Estimates for ideal, clean interfaces

crystal	method	work of interfacial separation [J/m²]
Td-WTe₂ (001)/β-Ta₂N (112̄1̄) interface	ML-r2SCAN+rVV10	1.21